Zr in P63/mmc, no. 194, dilute limit of Sc doping by ML-r²SCAN -> enthalpy of solution from the pure element 0.0 eV
Au, dilute limit of Ba doping by ML-r²SCAN -> enthalpy of solution from the pure element -0.3 eV